Surrogate-model predictions

monoclinic HfO2 (P21/c), substitutional Hf on the O site and substitutional Lu on the Hf site on neighbouring sites
functional: ML-predicted HSE06
equilibrium binding energy at the conduction band's bottom: -0.12 eV

HfZrO4 (Pc), nearest-neighbour pair of a single Fe atom replacing Hf and the Cu interstitial, an ordered alloy
functional: surrogate HSE06
fixed-charge binding energy for Fe_Hf(-1) + Cu_i(+1) → Fe_Hf–Cu_i(0): 0.73 eV